Surrogate-model predictions

Crystal	Symmetry	Case	Theory	Remark	Result
zinc-blende GaAs	F-43m	Hf_i migration, 4+ charge state	ML-estimated HSE06	-	migration barrier 2.26 eV
wurtzite AlN	P63mc	Ga on Al's site next to Mn on Al's site	ML-estimated HSE06	shallow levels aren't counted	transition level above valence band (+1/0) 1.33 eV
h-BN	P63/mmc	Sc on B's site next to interstitial Cu	estimated HSE06	-	binding energy (positive if they attract) (between neutral defects) 1.65 eV
2H-MoS2	P6_3/mmc	Fe–vacancy complex (FeMo–VMo)	estimated HSE06	-	binding energy (positive if they attract) (Fermi level at the conduction band's bottom) 0.09 eV
baddeleyite-type HfO2	-	As–Sc complex (AsO–ScHf)	surrogate HSE06	-	binding energy (positive if they attract) (As_O(+5) + Sc_Hf(-1) → As_O–Sc_Hf(+4)) 1.86 eV
beta-Si3N4	P6_3/m	Ge–P complex (GeSi–PSi)	surrogate HSE06	-	binding energy (positive if they attract) (Ge_Si(0) + P_Si(-1) → Ge_Si–P_Si(-1)) 0.29 eV
bixbyite In2O3	Ia-3	S–vacancy complex (SO–VO)	ML-estimated HSE06	-	binding energy (positive if they attract) (S_O(0) + v_O(+2) → S_O–v_O(+2)) 0.54 eV
4H-SiC	-	Sn–H complex (Sn_C–H_i)	estimated HSE06	-	binding energy (positive if they attract) (Fermi level at the conduction band's bottom) 0.28 eV
diamond cubic Si	Fd-3m	Ag on Si's site next to interstitial Na	ML-estimated HSE06	-	binding energy (positive if they attract) (Ag_Si(0) + Na_i(+1) → Ag_Si–Na_i(+1)) 0.37 eV
ceria (CeO2)	Fm-3m	Ca–Na complex (CaCe–NaCe)	ML-estimated HSE06	shallow levels aren't counted	transition level below conduction band (0/-1) 2.63 eV
corundum (Al2O3)	-	Be–Ge complex (BeAl–GeAl)	ML-predicted HSE06	-	binding energy (positive if they attract) (Be_Al(-1) + Ge_Al(-1) → Be_Al–Ge_Al(-2)) -0.25 eV
hexagonal GaN	-	Br–Ge complex (BrN–GeGa)	ML-HSE06	shallow levels aren't counted	transition level above valence band (+3/+1) 2.12 eV
α-quartz SiO2	P3221	C on O's site next to Li on Si's site	ML-predicted HSE06	-	binding energy (positive if they attract) (between neutral defects) 6.4 eV
rutile SnO2	P42/mnm	interstitial Cl next to interstitial Cl	estimated HSE06	-	binding energy (positive if they attract) (Fermi level at mid-gap) 0.23 eV
diamond-cubic Ge	Fd-3m	Pt–Cl complex (Pt_Ge–Cl_i)	ML-HSE06	-	binding energy (positive if they attract) (between neutral defects) 1.24 eV
wurtzite BeO	P6_3mc	migration of the Cu_Be–V_Be pair, 2- charge state	ML-estimated r²SCAN	-	migration barrier 1.9 eV